crystal	space group	system	theory	remark	result
SiMoS4	P-6m2, #187	point defect V_Si	ML-r2SCAN+rVV10 with HSE06 band edges	further charges may be stable	transition level above valence band (0/-1) 0.63 eV
SbON	P21/c	-	ML-r2SCAN	-	static permittivity 11.8
a-Si27.2Te13.4O16N43.4	-	-	ML-r2SCAN+rVV10	a learned potential made the glass	density 3.95 g/cm³
tetragonal YSi2(101) on a ZnSnAs2(100) substrate	-	-	ML-r2SCAN+rVV10 with HSE06 band edges	this method failed a lab check	electron barrier 0.23 eV
a-Ba-Si-Sr-Al-O (cation ratio Ba:Si:Sr:Al = 32:29:26:13)	-	-	ML-r2SCAN+rVV10	a learned potential made the glass	density 4.27 g/cm³
BeBa3Si4O12	P2/c, #13	-	ML-r2SCAN	-	energy of formation -3.21 eV/atom
Cs9LaMo6O24	R-3	(11-20) surface	ML-r2SCAN	-	ionization energy 5.54 eV
(11-3)-oriented Nd2MgCO6 surface	P21/c, #14	-	ML-r2SCAN	-	surface energy 1.18 J/m2
a-Si35.3Ba4.7B1.3Al1.7O10.8N46.1	-	-	ML-r2SCAN+rVV10	a learned potential made the glass	Young's modulus 165 GPa
Ca5Bi2Se2S6	P-3m1	-	ML-r2SCAN+rVV10	-	predicted band gap 1.50 eV
(01-15)-oriented LuYO2F2 surface	R3m, #160	from the bulk band edges	ML-HSE06	-	ionization energy 7.48 eV
(102)-oriented PbSc2O2 surface	I4/mmm, #139	-	ML-r2SCAN	-	surface energy 0.86 J/m2
LaOsAl11	C2/m	-	ML-r2SCAN	-	shear modulus 55 GPa
Ga3AlTeSe3	P1, #1	-	ML-r2SCAN	without LO-TO splitting	top optical phonon 381 cm-1
amorphous Zr66Al22Hf12 oxide	-	-	ML-r2SCAN with HSE06's shift	a learned potential made the glass; this method failed a lab check	predicted Tauc gap 5.22 eV
GaN–CdxZn1−xO (x = 0.25) heterointerface, strained to In0.25Ga0.75N (0001)	-	-	ML-HSE06 with spin–orbit coupling	this method failed a lab check	electron barrier from the first layer into the second -0.77 eV
Li2PrF5	C2/c, #15	Pr and Li on each other's sites, charge: 0	ML-r2SCAN+U	-	energy to exchange two nearby atoms 2.41 eV
N5Ge2Si	P-42c, #112	-	ML-r2SCAN	-	bulk modulus 169 GPa
(100)-oriented LiYV2O7 surface	P-1, #2	from the bulk band edges	ML-HSE06	-	ionization energy 8.96 eV
BaHI(001) grown on CeO2(111)	-	-	ML-r2SCAN+rVV10 with HSE06 band edges	-	valence offset (film less substrate) 1.12 eV
Cu(001) on SrF2(111) (fluorite structure)	-	-	ML-r2SCAN+rVV10 with HSE06 band edges	-	electron barrier 3.39 eV
Ba3AgBi4O12	Im-3m, #229	point defect V_O^×, μ_O at the O-rich limit	ML-r2SCAN	-	defect formation energy 1.30 eV
LaPd2	Fd-3m	-	ML-r2SCAN	-	plasma frequency 3.12 eV
In8Te3Se3S2	P-1, #2	-	ML-r2SCAN and r2SCAN+rVV10	-	static permittivity 20.9
(100)-oriented Zn2S3 surface	Pna21, #33	-	ML-r2SCAN+rVV10	-	ionization energy 5.86 eV
YGaO3	Pnma	-	ML-DD-RSH-CAM	-	predicted band gap 7.19 eV
Pb12P6O	R-3, #148	-	ML-r2SCAN+rVV10	-	predicted band gap 0.00 eV
(001)-oriented IrBe3 surface	I4/mmm, #139	-	ML-r2SCAN	-	work function 4.17 eV
FrRbGe2Pb2O7	P-3m1, #164	O vacancy diffusion, ion charge: -2, path: the easiest	ML-r2SCAN+U on a learned potential's paths	-	migration barrier 0.63 eV
amorphous Zn45Ge38Mo10Al7 oxide	-	-	ML-r2SCAN+rVV10	a learned potential made the glass	density 4.91 g/cm³
amorphous Ge6Te65Se29	-	-	ML-r2SCAN with HSE06's shift	a learned potential made the glass; this method failed a lab check	predicted Tauc gap 0.65 eV
NbSb2(001) on a cubic PbTiO3(100) substrate	-	-	ML-r2SCAN+rVV10 with HSE06 band edges	this method failed a lab check	electron barrier 0.20 eV